Estimates, from a fitted model

compound | ML-estimated Debye θ [K]
Na0.6Co0.3Cu0.7O2, 351
Hf0.3Sc0.7, 279
Tl2TeIr2, 144
La0.67Sr0.33B6, 799
TaNbN, 430
TmPt4P2, 225
RhB2, 593
Mn3Si2O6, 524